Estimates, from a fitted model

# ML-estimated band gap energy [eV]; ML-estimated highest phonon frequency [cm-1]
BiP<sub>3</sub>SiO<sub>11</sub>: 5.09 1294
KEuH3: 2.02 973
Li<sub>0.96</sub>Na<sub>0.04</sub>GeB<sub>3</sub>O<sub>7</sub>: 6.15 1317
ScCl<sub>3</sub>O<sub>6</sub>: 4.01 996
Cs2TeBr0.02Cl5.98: 2.83 292
Be<sub>0.15</sub>Cd<sub>0.85</sub>Te: 1.82 397
Al<sub>6</sub>MoAs<sub>2</sub>S<sub>8</sub>: 2.23 496
Sn2SbS0.83Se1.17I3: 1.55 259
B5IO7 (Ibca): 5.52 1780
SrCu<sub>2</sub>SiS<sub>4</sub>: 3.05 523
CsTiS<sub>2</sub>: 1.41 413
Al<sub>0.64</sub>In<sub>0.13</sub>Ni<sub>0.0069</sub>Ga<sub>0.2231</sub>N: 4.01 798
LiLaGeS<sub>4</sub>: 3.18 452
GdCd<sub>4</sub>La<sub>2.97</sub>Nd<sub>0.03</sub>O<sub>10</sub>: 3.51 591
Cu<sub>2</sub>GeSe<sub>1.4</sub>S<sub>1.6</sub>: 1.34 376
Cd<sub>3</sub>Se<sub>8</sub>Sn<sub>2</sub>Tl<sub>2</sub>: 1.57 233
Cs<sub>2</sub>AgBiBr<sub>5.61</sub>I<sub>0.39</sub>: 2.20 178
Ca0.3Mg0.7S: 4.66 344
Ca<sub>8</sub>Zn<sub>2</sub>Si<sub>4</sub>PdO<sub>20</sub>: 3.28 1014
Sr4Nb2O9 (P63/m): 4.48 797
ErNi3Se2BrO8: 3.26 812
Cd<sub>2</sub>Al<sub>0.02</sub>Sn<sub>1.98</sub>Sb<sub>3</sub>P: 0.26 309
Rb<sub>3</sub>AlO<sub>3</sub>: 4.26 698
Cs2AgGa3O6: 3.36 798
LuIn<sub>2.8</sub>Al<sub>0.2</sub>S<sub>6</sub>: 1.77 384
Ba<sub>6</sub>Hf<sub>5</sub>O<sub>16</sub>: 5.17 596
CuPPbS<sub>3</sub>: 1.88 524
Sr12RbPSe3S11: 3.04 348
Gd<sub>2</sub>I<sub>3</sub>N<sub>0.97</sub>As<sub>0.03</sub>: 2.83 395
F<sub>2</sub>: 6.13 1108
BaLaAgSe2S0.8O0.2: 2.30 282
ZnAu<sub>2</sub>Se<sub>4</sub> (#227): 0.91 228